SnSe3 glass; ML-r2SCAN with HSE06's shift (remark: a learned potential made the glass; this method failed a lab check); estimated optical band gap (Tauc) 1.20 eV
Ti3AlC2/InAlP2(001) interface; ML-r2SCAN with HSE06 band edges (remark: this method failed a lab check); n-type SBH 0.93 eV
Cu3Au(111) on NaF(110) (rock salt structure); ML-r2SCAN+rVV10 with HSE06 band edges; n-type SBH 3.74 eV
Mg (I4_1/amd, tetragonal), Zn as a dilute alloying solute; ML-r2SCAN; ΔH_sol (elemental solute reference) 0.00 eV
Ti8MoSi2 (C2/m, monoclinic); ML-r2SCAN; estimated energy band gap 0.00 eV
W2Mo (I4/mcm), (001) surface; an ML model of the study of adsorption in HSE06+D4 (starting from r2SCAN's structures); ΔE_O* (HSE06+D4) -1.95 eV
Dy2O2IBr (P4mm), Dy and I on each other's sites, charge: 0; ML-r2SCAN; formation energy of a close antisite pair 8.72 eV
Pd (Im-3m), dilute Ir solute; ML-r2SCAN; ΔH_sol (elemental solute reference) 0.49 eV
Ag2GeSnTe2Se2 (C2, monoclinic), chromium substitutional on tin, at the chemical potential limit most favorable to the defect; ML-r2SCAN+rVV10 with HSE06 band edges (remark: further charges may be stable); formation energy with the Fermi level at midgap 1.21 eV
VN/Cd2SeTe(110) interface; ML-r2SCAN; interfacial energy per unit area (γ_int) 0.82 J m⁻²
Ta2RhCo6 (C2/m, monoclinic); ML-r2SCAN; formation energy per atom -0.11 eV/atom
Ga0.6875Al0.3125As0.5625P0.4375/In0.8125Ga0.1875As0.625Sb0.375 on CdS0.6875Se0.3125(001); ML-HSE06 + SOC (remark: this method failed a lab check); E_c(In0.8125Ga0.1875As0.625Sb0.375) - E_c(Ga0.6875Al0.3125As0.5625P0.4375) -0.57 eV